InAs0.0625P0.9375/InP on GaSb(001) | ML-HSE06 + spin-orbit coupling (remark: this method failed a lab check) | barrier height for electrons going from InAs₀.₀₆₂₅P₀.₉₃₇₅ to InP: 0.03 eV
AlSb/CdMgSe (Cd content 50%) heterojunction, strained to InP (110) | ML-HSE06 + spin-orbit coupling (remark: this method failed a lab check) | barrier height for electrons going from AlSb to Cd₀.₅Mg₀.₅Se: -0.47 eV
GaAsSb (Sb content 37.5%)/InAlAs (In content 81.25%) heterojunction, strained to In₀.₃₆Ga₀.₆₄As (001) | ML-HSE06 + spin-orbit coupling (remark: this method failed a lab check) | barrier height for electrons going from GaAs₀.₆₂₅Sb₀.₃₇₅ to In₀.₈₁₂₅Al₀.₁₈₇₅As: -0.33 eV
SiGe (Ge content 90.625%)/GeSn (Sn content 12.5%) heterojunction, strained to Ge₀.₉₀₆₂₅Sn₀.₀₉₃₇₅ (110) | ML-HSE06 + spin-orbit coupling (remark: this method failed a lab check) | barrier height for electrons going from Si₀.₀₉₃₇₅Ge₀.₉₀₆₂₅ to Ge₀.₈₇₅Sn₀.₁₂₅: -0.06 eV
HgCdTe (Hg content 68.75%)/MgSeTe (Te content 68.75%) heterojunction, strained to CdTe (001) | ML-HSE06 + spin-orbit coupling (remark: this method failed a lab check) | barrier height for electrons going from Hg₀.₆₈₇₅Cd₀.₃₁₂₅Te to MgSe₀.₃₁₂₅Te₀.₆₈₇₅: 1.56 eV
In0.625Al0.375P/GaAs0.875P0.125 on InP(001) | ML-HSE06 + spin-orbit coupling (remark: this method failed a lab check) | barrier height for electrons going from In₀.₆₂₅Al₀.₃₇₅P to GaAs₀.₈₇₅P₀.₁₂₅: -0.50 eV
GaAsSb (Sb content 50%)/In₀.₂₅Al₀.₇₅As₀.₂₅Sb₀.₇₅ heterojunction, strained to AlAs₀.₃₁₂₅Sb₀.₆₈₇₅ (001) | ML-HSE06 + spin-orbit coupling (remark: this method failed a lab check) | barrier height for electrons going from GaAs₀.₅Sb₀.₅ to In₀.₂₅Al₀.₇₅As₀.₂₅Sb₀.₇₅: 0.72 eV
In₀.₇₅Ga₀.₂₅As₀.₈₁₂₅Sb₀.₁₈₇₅/In₀.₉₃₇₅Al₀.₀₆₂₅As₀.₆₈₇₅Sb₀.₃₁₂₅ heterojunction, strained to In₀.₃₇₅Al₀.₆₂₅As (001) | ML-HSE06 + spin-orbit coupling (remark: this method failed a lab check) | barrier height for electrons going from In₀.₇₅Ga₀.₂₅As₀.₈₁₂₅Sb₀.₁₈₇₅ to In₀.₉₃₇₅Al₀.₀₆₂₅As₀.₆₈₇₅Sb₀.₃₁₂₅: 0.11 eV
Si0.625Ge0.375/ZnSe on Si0.0625Ge0.9375(001) | ML-HSE06 + spin-orbit coupling (remark: this method failed a lab check) | barrier height for electrons going from Si₀.₆₂₅Ge₀.₃₇₅ to ZnSe: 0.36 eV
MgSTe (Te content 56.25%)/InGaSb (In content 62.5%) heterojunction, strained to AlSb (001) | ML-HSE06 + spin-orbit coupling (remark: this method failed a lab check) | barrier height for electrons going from MgS₀.₄₃₇₅Te₀.₅₆₂₅ to In₀.₆₂₅Ga₀.₃₇₅Sb: -0.86 eV
AlAsP (P content 37.5%)/Si heterojunction, strained to Si₀.₃₄₃₇₅Ge₀.₆₅₆₂₅ (001) | ML-HSE06 + spin-orbit coupling (remark: this method failed a lab check) | barrier height for electrons going from AlAs₀.₆₂₅P₀.₃₇₅ to Si: -0.42 eV
In0.1875Al0.6875Ga0.125N/ZnO on ZnO(10−10) | ML-HSE06 + spin-orbit coupling (remark: this method failed a lab check) | barrier height for electrons going from In₀.₁₈₇₅Al₀.₆₈₇₅Ga₀.₁₂₅N to ZnO: -0.54 eV
SiGe (Ge content 6.25%)/SiGe (Ge content 25%) heterojunction, strained to Si₀.₂₈₁₂₅Ge₀.₇₁₈₇₅ (001) | ML-HSE06 + spin-orbit coupling (remark: this method failed a lab check) | barrier height for electrons going from Si₀.₉₃₇₅Ge₀.₀₆₂₅ to Si₀.₇₅Ge₀.₂₅: 0.16 eV
In₀.₀₆₂₅Al₀.₉₃₇₅As₀.₀₆₂₅P₀.₉₃₇₅/InAlP (In content 75%) heterojunction, strained to GaAs₀.₈₁₂₅P₀.₁₈₇₅ (110) | ML-HSE06 + spin-orbit coupling (remark: this method failed a lab check) | barrier height for electrons going from In₀.₀₆₂₅Al₀.₉₃₇₅As₀.₀₆₂₅P₀.₉₃₇₅ to In₀.₇₅Al₀.₂₅P: 0.18 eV
GaP/InGaAs (In content 37.5%) heterojunction, strained to Al₀.₆₂₅Ga₀.₃₇₅As (001) | ML-HSE06 + spin-orbit coupling (remark: this method failed a lab check) | barrier height for electrons going from GaP to In₀.₃₇₅Ga₀.₆₂₅As: -0.35 eV
InGaSb (In content 12.5%)/AlAsSb (Sb content 87.5%) heterojunction, strained to In₀.₅Ga₀.₅As (001) | ML-HSE06 + spin-orbit coupling (remark: this method failed a lab check) | barrier height for electrons going from In₀.₁₂₅Ga₀.₈₇₅Sb to AlAs₀.₁₂₅Sb₀.₈₇₅: 0.04 eV
InGaSb (In content 43.75%)/In₀.₅₆₂₅Al₀.₄₃₇₅As₀.₅₆₂₅Sb₀.₄₃₇₅ heterojunction, strained to Al₀.₆₈₇₅Ga₀.₃₁₂₅Sb (001) | ML-HSE06 + spin-orbit coupling (remark: this method failed a lab check) | barrier height for electrons going from In₀.₄₃₇₅Ga₀.₅₆₂₅Sb to In₀.₅₆₂₅Al₀.₄₃₇₅As₀.₅₆₂₅Sb₀.₄₃₇₅: -0.03 eV
InGaN (In content 37.5%)/AlGaN (Al content 12.5%) heterojunction, strained to GaN (0001) | ML-HSE06 + spin-orbit coupling (remark: this method failed a lab check) | barrier height for electrons going from In₀.₃₇₅Ga₀.₆₂₅N to Al₀.₁₂₅Ga₀.₈₇₅N: 1.10 eV
Al0.0625Ga0.9375As/Ge on GaAs(001) | ML-HSE06 + spin-orbit coupling (remark: this method failed a lab check) | barrier height for electrons going from Al₀.₀₆₂₅Ga₀.₉₃₇₅As to Ge: -0.02 eV
ZnTe/InAlSb (In content 6.25%) heterojunction, strained to ZnTe (110) | ML-HSE06 + spin-orbit coupling (remark: this method failed a lab check) | barrier height for electrons going from ZnTe to In₀.₀₆₂₅Al₀.₉₃₇₅Sb: -0.17 eV
AlGaP (Al content 62.5%)/InAsP (P content 87.5%) heterojunction, strained to AlP (110) | ML-HSE06 + spin-orbit coupling (remark: this method failed a lab check) | barrier height for electrons going from Al₀.₆₂₅Ga₀.₃₇₅P to InAs₀.₁₂₅P₀.₈₇₅: -0.40 eV
ZnCdSe (Zn content 50%)/SiGe (Ge content 34.375%) heterojunction, strained to ZnS₀.₅Te₀.₅ (001) | ML-HSE06 + spin-orbit coupling (remark: this method failed a lab check) | barrier height for electrons going from Zn₀.₅Cd₀.₅Se to Si₀.₆₅₆₂₅Ge₀.₃₄₃₇₅: 0.01 eV
AlGaP (Al content 81.25%)/GaAsP (P content 56.25%) heterojunction, strained to GaAs (001) | ML-HSE06 + spin-orbit coupling (remark: this method failed a lab check) | barrier height for electrons going from Al₀.₈₁₂₅Ga₀.₁₈₇₅P to GaAs₀.₄₃₇₅P₀.₅₆₂₅: 0.49 eV
In0.625Ga0.375P/Al0.25Ga0.75As on InP(001) | ML-HSE06 + spin-orbit coupling (remark: this method failed a lab check) | barrier height for electrons going from In₀.₆₂₅Ga₀.₃₇₅P to Al₀.₂₅Ga₀.₇₅As: 0.02 eV
GaAs0.625Sb0.375/In0.5625Al0.4375As on GaSb(001) | ML-HSE06 + spin-orbit coupling (remark: this method failed a lab check) | barrier height for electrons going from GaAs₀.₆₂₅Sb₀.₃₇₅ to In₀.₅₆₂₅Al₀.₄₃₇₅As: 0.19 eV
InAlAs (In content 81.25%)/GaSb heterojunction, strained to InAs (001) | ML-HSE06 + spin-orbit coupling (remark: this method failed a lab check) | barrier height for electrons going from In₀.₈₁₂₅Al₀.₁₈₇₅As to GaSb: 0.68 eV
AlAsP (P content 12.5%)/In₀.₄₃₇₅Al₀.₅Ga₀.₀₆₂₅As₀.₆₈₇₅P₀.₃₁₂₅ heterojunction, strained to ZnSe (001) | ML-HSE06 + spin-orbit coupling (remark: this method failed a lab check) | barrier height for electrons going from AlAs₀.₈₇₅P₀.₁₂₅ to In₀.₄₃₇₅Al₀.₅Ga₀.₀₆₂₅As₀.₆₈₇₅P₀.₃₁₂₅: 0.18 eV
GaAs/Zn0.625Cd0.375S0.5625Se0.4375 on AlAs(001) | ML-HSE06 + spin-orbit coupling (remark: this method failed a lab check) | barrier height for electrons going from GaAs to Zn₀.₆₂₅Cd₀.₃₇₅S₀.₅₆₂₅Se₀.₄₃₇₅: -0.17 eV
GaSb/MgSe heterojunction, strained to GaAs (001) | ML-HSE06 + spin-orbit coupling (remark: this method failed a lab check) | barrier height for electrons going from GaSb to MgSe: 0.16 eV
InAlP (In content 25%)/ZnSe heterojunction, strained to AlAs₀.₆₈₇₅Sb₀.₃₁₂₅ (110) | ML-HSE06 + spin-orbit coupling (remark: this method failed a lab check) | barrier height for electrons going from In₀.₂₅Al₀.₇₅P to ZnSe: -0.17 eV
In₀.₅₆₂₅Al₀.₀₆₂₅Ga₀.₃₇₅As/Hg₀.₁₈₇₅Cd₀.₈₁₂₅S₀.₈₁₂₅Te₀.₁₈₇₅ heterojunction, strained to InP (001) | ML-HSE06 + spin-orbit coupling (remark: this method failed a lab check) | barrier height for electrons going from In₀.₅₆₂₅Al₀.₀₆₂₅Ga₀.₃₇₅As to Hg₀.₁₈₇₅Cd₀.₈₁₂₅S₀.₈₁₂₅Te₀.₁₈₇₅: -0.12 eV
MgZnO (Mg content 12.5%)/In₀.₁₈₇₅Al₀.₄₃₇₅Ga₀.₃₇₅N heterojunction, strained to GaN (0001) | ML-HSE06 + spin-orbit coupling (remark: this method failed a lab check) | barrier height for electrons going from Mg₀.₁₂₅Zn₀.₈₇₅O to In₀.₁₈₇₅Al₀.₄₃₇₅Ga₀.₃₇₅N: 0.14 eV